Neural-network predictions

At the ML-DFT (r2SCAN) level, VMo4Ge3 (space group I4/mcm) shows a B0 of 221 GPa.

At the ML-DFT (r2SCAN) level, Co5Si14Mo6Os7W7 (space group F-43m) shows a B0 of 266 GPa.

At the ML-DFT (r2SCAN) level, Na₇KZr₄Ti₆Ge₆O₃₅Te (space group P1) shows a B0 of 89 GPa.

According to ML-r²SCAN+rVV10, AgV₂S₄ (space group P3m1) has a B0 of 62 GPa.

At the ML-DFT (r2SCAN) level, Mg₃Be₈Al₆Si₂P₁₆ (space group P3̄m1) shows a B0 of 86 GPa.

According to ML-DFT (r2SCAN), HfPtAs (space group F4̄3m) has a B0 of 152 GPa.

According to ML-DFT (r2SCAN), PtIr₅ (space group F4̄3m) has a B0 of 359 GPa.

According to ML-r²SCAN+rVV10, Fe₂IrAg (space group C2/m) has a B0 of 178 GPa.